Estimated by a model fitted to DFT

crystal & method & remark & ideal work of separation (W$_{sep}$) [J m⁻²] \\
\hline
I4/mcm Fe2B(001) on Pm-3m TbZn(110) & ML-r²SCAN+rVV10 & - & 3.5 \\
Hf$_{2}$S(0001) (P6$_{3}$/mmc)/Ni$_{3}$S$_{2}$(10-11) (R32) interface & ML-r²SCAN+rVV10 & - & 3.8 \\
TmTl(110) (Pm-3m)/LaCuO$_{3}$(11-20) (R-3c) interface & ML-r²SCAN+rVV10 & - & 4.4 \\
ScPt$_{3}$(110) (Pm-3m)/K$_{2}$SO$_{4}$(100) (Pnma) interface & ML-r²SCAN+rVV10 & this method failed a lab check: work of separation & 0.7 \\
Nd(0001) (P6$_{3}$/mmc)/Ta$_{2}$C(01-11) (P-3m1) interface & ML-r²SCAN+rVV10 & - & 2.7 \\
NiSi$_{2}$(111) (Fm-3m)/AuZn(111) (Pm-3m) interface & ML-r²SCAN+rVV10 & - & 2.1 \\
Pr$_{2}$O$_{2}$Te(101) (I4/mmm)/GdNbO$_{4}$(010) (C2/c) interface & ML-r²SCAN+rVV10 & - & 0.7 \\
Rh(111) (Fm-3m)/Y$_{2}$GeO$_{5}$(110) (C2/c) interface & ML-r²SCAN+rVV10 & this method failed a lab check: work of separation & 1.7 \\
NiSi$_{2}$(111) (Fm-3m)/YGe(010) (Cmcm) interface & ML-r²SCAN+rVV10 & - & 2.1 \\
Mo(100) (Im-3m)/Ni(111) (Fm-3m) interface & ML-r²SCAN+rVV10 & - & 4.9 \\
W(110) (Im-3m)/NiSb(10-11) (P6$_{3}$/mmc) interface & ML-r²SCAN+rVV10 & - & 3.6 \\
P63/mmc Mg(10-10) on Pmn21 Cu2CdSiSe4(010) & ML-r²SCAN+rVV10 & this method failed a lab check: work of separation & 0.7 \\
Pm-3m Ba3SnO(100) on P4/mmm FePt(100) & ML-r²SCAN+rVV10 & - & 2.2 \\
Zn(10-10) (P6$_{3}$/mmc)/Ni$_{2}$Si(100) (Pnma) interface & ML-r²SCAN+rVV10 & - & 3 \\
PdSe$_{2}$(001) (Pbca)/KNbO$_{3}$(010) (Amm2) interface & ML-r²SCAN+rVV10 & - & 0.4 \\
Na(100) (Im-3m)/YPd$_{3}$(110) (Pm-3m) interface & ML-r²SCAN+rVV10 & - & 1.8 \\